compound; functional; areal energy density of the interface [J m-2]
VSi₂/GaN (10-10) interface; ML-r²SCAN; 2.0
ScIr₂/Si (111) interface; ML-r²SCAN; -0.5
LaZn₅/Ge (110) interface; ML-r²SCAN; 0.4
EuSi2 on BP(001); ML-r²SCAN; 0.4
Sc5Si3 on Si(111), with segregated S; ML-r²SCAN; -0.1
K/O-terminated diamond (001) interface; ML-r²SCAN; -2.7
YZn₁₂/6H-SiC (000-1) interface; ML-r²SCAN; 1.9
WNi₄/ZnTe (110) interface; ML-r²SCAN; 1.3
Ni3B on Ge(110); ML-r²SCAN; 0.7
PdTe/GaP (001) interface; ML-r²SCAN; 0.7
TiB/α-Ga₂O₃ (11-20) interface; ML-r²SCAN; -3.0
PtGa2 on AlAs(001); ML-r²SCAN; 0.9
ScP/diamond (111) interface; ML-r²SCAN; 3.3
PdCoO₂/AlGaN₂ (0001) interface; ML-r²SCAN; -2.4
YPt₂/ZnSe (110) interface; ML-r²SCAN; 0.1
Ta₅As₄/GaAs (001) interface; ML-r²SCAN; 1.1
YC₂/SiGe (001) interface; ML-r²SCAN; 0.1
RuO2 on GaN(000-1); ML-r²SCAN; -1.1
Ti₂Cu₃/InGaAs₂ (001) interface; ML-r²SCAN; -0.3
Hf₃Si₂/AlN (0001) interface; ML-r²SCAN; 2.2
Hf2Si on GaAs(110); ML-r²SCAN; 0.8
Hf2Ga3 on β-Ga2O3(001); ML-r²SCAN; -0.2
CuAl on InAs(110); ML-r²SCAN; 1.0
Ni4B3 on Si(111); ML-r²SCAN; 0.5
ScNiGa₂/GaSb (001) interface; ML-r²SCAN; 0.7
FeB4 on AlP(110); ML-r²SCAN; 1.8
YPb₃/Si (001) interface; ML-r²SCAN; 0.5
ZrB12 on AlGaN2(0001); ML-r²SCAN; 0.2
BaSi₆/InGaAs₂ (001) interface; ML-r²SCAN; -0.7
Hf2Ni on CdTe(001); ML-r²SCAN; 0.3
Ni₂In/ZnTe (110) interface; ML-r²SCAN; 0.5
Hf₂Ga/AlSb (001) interface; ML-r²SCAN; 0.6